Estimated by a model fitted to DFT

With estimated DFT-HSE06, we obtain for vacancy-assisted diffusion of substitutional C on Te sites in zinc-blende CdTe [F-43m] (neutral) a migration barrier of 1.7 eV.
With ML-estimated DFT-r2SCAN, we obtain for Geᵢ migration in corundum Al₂O₃ [R-3c] (+2 charge state) a migration barrier of 2.43 eV.
Calculations on Asᵢ migration in rhombohedral YOF [R-3m] (+3 charge state) with ML-DFT-r2SCAN yield a migration barrier of 1.74 eV.
With estimated DFT-HSE06, we obtain for the complex formed by a Lu-on-Al substitution and a C-on-Al substitution in wurtzite AlN [P6₃mc] a binding energy of the complex (Fermi level in the middle of the gap, energy cost of separating the pair) of 0.48 eV.
With estimated DFT-HSE06, we obtain for the complex formed by a Na interstitial defect and a H interstitial defect in cubic BN [F-43m] a binding energy of the complex ((Hᵢ–Naᵢ)⁰ formed from Hᵢ⁻¹ + Naᵢ⁺¹, energy cost of separating the pair) of 1.71 eV.
With ML-predicted DFT-r2SCAN, we obtain for Iᵢ migration in zircon-type HfSiO₄ [I4₁/amd] (-1 charge state) a migration barrier of 0.29 eV.
With ML-DFT-HSE06, we obtain for the complex formed by an O-on-P substitution and a B-on-In substitution in zinc-blende InP [F-43m] a binding energy of the complex ((B_In–O_P)⁰ formed from B_In⁰ + O_P⁰, energy cost of separating the pair) of 0.36 eV.
Calculations on the complex formed by a vacancy on the B sublattice and a Sn-on-B substitution in zinc-blende BAs with ML-predicted DFT-HSE06 yield a binding energy of the complex ((Sn_B–V_B)⁻² formed from Sn_B⁺¹ + V_B⁻³, energy cost of separating the pair) of 1.82 eV.
Calculations on O on Si's site next to interstitial Cu in diamond cubic Si [Fd-3m] with estimated DFT-HSE06 yield a binding energy of the complex (Fermi level at the conduction band minimum, energy cost of separating the pair) of 1.69 eV.
With estimated DFT-r2SCAN, we obtain for Wᵢ migration in zinc-blende AlAs [F-43m] (neutral) a migration barrier of 1.67 eV.
Calculations on Srᵢ migration in zinc-blende GaSb [F-43m] (+2 charge state) with ML-DFT-r2SCAN yield a migration barrier of 1.4 eV.
With ML-DFT-HSE06, we obtain for In on Sn's site next to In on Sn's site in rutile SnO2 [P42/mnm] (remark: shallow levels aren't counted) a (-2/-1) thermodynamic transition level above the valence band edge of 1.26 eV.
With estimated DFT-HSE06, we obtain for F on O's site next to S on O's site in α-quartz GeO2 [P3121] a binding energy of the complex (neutral defects, energy cost of separating the pair) of 0.56 eV.
With ML-estimated DFT-HSE06, we obtain for the complex formed by a N interstitial defect and a F-on-Si substitution in 3C-SiC [F-43m] a binding energy of the complex (neutral defects, energy cost of separating the pair) of 3.78 eV.
Calculations on a hafnium divacancy in ferroelectric orthorhombic HfO₂ with surrogate DFT-HSE06 yield a binding energy of the complex (Fermi level in the middle of the gap, energy cost of separating the pair) of -1.44 eV.
Calculations on C on Ga's site next to La on Ga's site in zinc-blende GaAs [F-43m] with ML-predicted DFT-HSE06 yield a binding energy of the complex (neutral defects, energy cost of separating the pair) of 0.58 eV.
Calculations on Be on In's site next to Be on In's site in bixbyite In2O3 [Ia-3] with ML-predicted DFT-HSE06 yield a binding energy of the complex ((Be_In–Be_In)⁺² formed from Be_In⁺¹ + Be_In⁺¹, energy cost of separating the pair) of 1.02 eV.
Calculations on the complex formed by a Ni interstitial defect and a Cl interstitial defect in anatase (TiO₂) with ML-estimated DFT-HSE06 (remark: shallow levels aren't counted) yield a (-1/0) thermodynamic transition level above the valence band edge of 3.33 eV.
Calculations on the complex formed by a C interstitial defect and a Ga-on-Zn substitution in wurtzite ZnO with surrogate DFT-HSE06 yield a binding energy of the complex ((Ga_Zn–Cᵢ)⁺¹ formed from Ga_Zn⁺¹ + Cᵢ⁰, energy cost of separating the pair) of 0.06 eV.
With surrogate DFT-HSE06, we obtain for the complex formed by a Cr interstitial defect and an As-on-O substitution in hexagonal La₂O₃ [P-3m1] a binding energy of the complex ((As_O–Crᵢ)⁺⁵ formed from As_O⁺³ + Crᵢ⁺², energy cost of separating the pair) of 0.06 eV.
Calculations on the complex formed by a Zr-on-Ga substitution and a Hf-on-Ga substitution in wurtzite GaN with surrogate DFT-HSE06 yield a binding energy of the complex ((Hf_Ga–Zr_Ga)⁺² formed from Hf_Ga⁺¹ + Zr_Ga⁺¹, energy cost of separating the pair) of -0.38 eV.
Calculations on F on O's site next to Na on Zr's site in monoclinic ZrO2 [P21/c] with surrogate DFT-HSE06 (remark: shallow levels aren't counted) yield a (-2/0) thermodynamic transition level below the conduction band edge of 3.74 eV.
Calculations on the complex formed by a Na interstitial defect and a Si-on-Mo substitution in molybdenite (MoS₂) [P6₃/mmc] with surrogate DFT-HSE06 (remark: shallow levels aren't counted) yield a (-1/0) thermodynamic transition level above the valence band edge of 0.28 eV.
Calculations on the complex formed by a Zr-on-Ga substitution and a Cl-on-P substitution in zinc-blende GaP [F-43m] with ML-predicted DFT-HSE06 yield a binding energy of the complex ((Cl_P–Zr_Ga)⁺² formed from Cl_P⁺¹ + Zr_Ga⁺¹, energy cost of separating the pair) of 0.14 eV.